Neural-network predictions (not calculations):

ML-r²SCAN run on Ra4CaW2O6F10 (R3m), neutral F vacancy, F-rich finished: energy of formation = 5.59 eV